Calculated results with some random noise added

Task: estimate the approximate HSE06 result for Mg occupying one Al site next to Hf occupying one Al site in corundum (Al2O3).
Answer: binding energy for all-neutral constituents 6.93 eV

Task: estimate the approximate HSE06 result for Mg on the Si sublattice and the Si monovacancy on neighbouring sites in 4H-SiC (remark: Mg_Si–v_Si(-1) can rearrange into a lower defect; the host may rearrange around Mg_Si–v_Si(-1); Mg_Si–v_Si(-2) can rearrange into a lower defect; Mg_Si–v_Si can rearrange into a lower defect).
Answer: -1/-2 thermodynamic level (from VBM) 1.65 eV

Task: estimate the approximate r2SCAN result for As atom at an interstitial site, q = -1 in α-quartz SiO2.
Answer: long-range migration barrier (along [0 0 1]) 0.98 eV

Task: estimate the approximate HSE06 result for Ge occupying one Zr site in the first coordination shell of substitutional Ge on the Zr site in monoclinic ZrO2 (P21/c).
Answer: binding energy with the Fermi level at the host's own trapped hole's level -0.06 eV